Y3Zr2Sb3(110) surface (P2/c) / ML-RPBE / N adsorption energy (RPBE): -2.36 eV
BaLaZr3Os2SnS (I4/mmm), (001) surface / an ML model of the study of adsorption in HSE06+D4 (starting from r2SCAN's structures) / HSE06+D4 adsorption energy of fluorine: -1.88 eV
YHf2N3 (P-3m1), (10-12) surface / an ML model of the study of adsorption in HSE06+D4 (starting from r2SCAN's structures) / HSE06+D4 adsorption energy of hydrogen: -0.69 eV
Ta7FeSi16(101) surface (P222) / ML-RPBE / C adsorption energy (RPBE): 2.13 eV